Calculated results with some random noise added

Within approximate DFT-r2SCAN, migration of the In interstitial in HfO2 (P2_1/c) (monoclinic, charge state +1) is found to have an E_mig within the (1 0 0) plane of 2.65 eV.